Estimates for ideal, clean interfaces

With ML-predicted r2SCAN+rVV10, we obtain for a film of hexagonal NbN(10-12) on tetragonal In(110) a W_sep of 2.66 J m-2. Calculations on a film of rhombohedral RbTmO2(0001) on rhombohedral Al4C3(0001) with ML-predicted r2SCAN+rVV10 yield a W_sep of 0.35 J m-2.